a-As59Te7Se34 / ML-r2SCAN+rVV10 (remark: a learned potential made the glass) / mass density: 4.63 g/cm³
amorphous 80.6HfO2·14.7SiO2·4.7La2O3 / ML-r2SCAN+rVV10 (remark: a learned potential made the glass) / mass density: 8.17 g/cm³
a-Ga43Te40Se17 / ML-r2SCAN+rVV10 (remark: a learned potential made the glass) / mass density: 5.20 g/cm³
amorphous 56.2Ta2O5·34.3Al2O3·9.5TiO2 / ML-r2SCAN+rVV10 (remark: a learned potential made the glass) / mass density: 6.26 g/cm³
amorphous 78.8TiO2·11.5La2O3·9.7Nb2O5 / ML-r2SCAN+rVV10 (remark: a learned potential made the glass) / mass density: 4.65 g/cm³
amorphous 32.5In2O3·41.1HfO2·18.5GeO2·7.9ZrO2 / ML-r2SCAN+rVV10 (remark: a learned potential made the glass) / mass density: 7.26 g/cm³
amorphous 32ZnO·27SnO2·22WO3·19SiO2 / ML-r2SCAN+rVV10 (remark: a learned potential made the glass) / mass density: 5.52 g/cm³
a-Ga33Sb18Te49 / ML-r2SCAN+rVV10 (remark: a learned potential made the glass) / mass density: 5.54 g/cm³
amorphous La35Hf34Nb31 oxide / ML-r2SCAN+rVV10 (remark: a learned potential made the glass) / mass density: 6.70 g/cm³
amorphous 48.5Bi2O3·35.4ZrO2·10.8SiO2·5.4Al2O3 / ML-r2SCAN+rVV10 (remark: a learned potential made the glass) / mass density: 7.22 g/cm³
amorphous 83.9HfO2·12.4TiO2·3.6Al2O3 / ML-r2SCAN+rVV10 (remark: a learned potential made the glass) / mass density: 8.58 g/cm³
a-Ni41W11Si48 / ML-r2SCAN meta-GGA (remark: a learned potential made the glass) / mass density: 7.74 g/cm³
amorphous 58.4SnO2·24.2Ta2O5·17.4HfO2 / ML-r2SCAN+rVV10 (remark: a learned potential made the glass) / mass density: 7.47 g/cm³
a-Si41Sb32Te27 / ML-r2SCAN+rVV10 (remark: a learned potential made the glass) / mass density: 4.78 g/cm³
amorphous 39.1Nb2O5·40.6WO3·11.3Ta2O5·9SiO2 / ML-r2SCAN+rVV10 (remark: a learned potential made the glass) / mass density: 4.67 g/cm³
amorphous 36.1P2O5·42.2ZnO·21.8ZrO2 / ML-r2SCAN+rVV10 (remark: a learned potential made the glass) / mass density: 3.58 g/cm³
a-Sn27Te41Se32 / ML-r2SCAN+rVV10 (remark: a learned potential made the glass) / mass density: 5.51 g/cm³
amorphous 87HfO2·13SrO / ML-r2SCAN+rVV10 (remark: a learned potential made the glass) / mass density: 8.77 g/cm³
amorphous 51BaO·49SrO / ML-r2SCAN+rVV10 (remark: a learned potential made the glass) / mass density: 5.01 g/cm³
amorphous 37Al2O3·35.6HfO2·27.4ZrO2 / ML-r2SCAN+rVV10 (remark: a learned potential made the glass) / mass density: 5.66 g/cm³
a-Si0.91Sr0.09O1.51N0.267 / ML-r2SCAN+rVV10 (remark: a learned potential made the glass) / mass density: 2.60 g/cm³
a-Ge23Sb12Te65 / ML-r2SCAN+rVV10 (remark: a learned potential made the glass) / mass density: 5.58 g/cm³
amorphous Si77Sc23 oxynitride with 66% N / ML-r2SCAN+rVV10 (remark: a learned potential made the glass) / mass density: 3.08 g/cm³
amorphous 62ZrO2·31TiO2·7Al2O3 / ML-r2SCAN+rVV10 (remark: a learned potential made the glass) / mass density: 4.83 g/cm³